Output of a DFT surrogate for possibly hypothetical materials (not first-principles results)

When the junction between Ga0.6875In0.3125N and Ga0.75In0.25N on a (0001) Al0.25Ga0.75N substrate is calculated with ML-HSE06+SOC (remark: this method failed a lab check), the band offset VBM(In0.3125Ga0.6875N) − VBM(In0.25Ga0.75N) is 0.10 eV. We ran ML-HSE06+SOC on In0.5Al0.1875Ga0.3125As/GaSb on In0.3125Ga0.6875Sb(001) (remark: this method failed a lab check) and found that its band offset VBM(In0.5Al0.1875Ga0.3125As) − VBM(GaSb) is -0.43 eV. When the junction between AlSb0.5As0.5 and Al0.75Ga0.25As0.3125Sb0.6875 on a (001) GaSb substrate is calculated with ML-HSE06+SOC (remark: this method failed a lab check), the band offset VBM(AlAs0.5Sb0.5) − VBM(Al0.75Ga0.25As0.3125Sb0.6875) is -0.20 eV. We ran ML-HSE06+SOC on the junction between Ga0.8125In0.1875N and AlN on a (0001) Al0.1875Ga0.8125N substrate (remark: this method failed a lab check) and found that its band offset VBM(In0.1875Ga0.8125N) − VBM(AlN) is 0.84 eV. When InAs/MgS0.25Te0.75 on GaSb(001) is calculated with ML-HSE06+SOC (remark: this method failed a lab check), the band offset VBM(InAs) − VBM(MgS0.25Te0.75) is 0.73 eV. When the junction between Al0.1875In0.8125Sb and GaSb on a (001) InAs0.5Sb0.5 substrate is calculated with ML-HSE06+SOC (remark: this method failed a lab check), the band offset VBM(In0.8125Al0.1875Sb) − VBM(GaSb) is -0.12 eV. We ran ML-HSE06+SOC on the junction between Ga0.875In0.125As and AlP0.625As0.375 on a (001) In0.25Ga0.75As substrate (remark: this method failed a lab check) and found that its band offset VBM(In0.125Ga0.875As) − VBM(AlAs0.375P0.625) is 0.68 eV. When the junction between In0.9375Al0.0625As0.1875P0.8125 and Ga0.3125Al0.6875As on a (001) GaAs substrate is calculated with ML-HSE06+SOC (remark: this method failed a lab check), the band offset VBM(In0.9375Al0.0625As0.1875P0.8125) − VBM(Al0.6875Ga0.3125As) is 0.16 eV. When the junction between Ge0.875Si0.125 and In0.25Al0.75As0.25P0.75 on a (001) In0.1875Al0.8125As substrate is calculated with ML-HSE06+SOC (remark: this method failed a lab check), the band offset VBM(Si0.125Ge0.875) − VBM(In0.25Al0.75As0.25P0.75) is 1.20 eV. When the junction between AlP0.4375As0.5625 and Ga0.125Al0.875As on a (001) GaAs substrate is calculated with ML-HSE06+SOC (remark: this method failed a lab check), the band offset VBM(AlAs0.5625P0.4375) − VBM(Al0.875Ga0.125As) is -0.23 eV. When AlP0.5625Sb0.4375/GaAs0.75Sb0.25 on GaSb(110) is calculated with ML-HSE06+SOC (remark: this method failed a lab check), the band offset VBM(AlP0.5625Sb0.4375) − VBM(GaAs0.75Sb0.25) is -0.42 eV. When In0.5Al0.5As0.8125Sb0.1875/AlAs0.4375Sb0.5625 on InP(001) is calculated with ML-HSE06+SOC (remark: this method failed a lab check), the band offset VBM(In0.5Al0.5As0.8125Sb0.1875) − VBM(AlAs0.4375Sb0.5625) is -0.04 eV.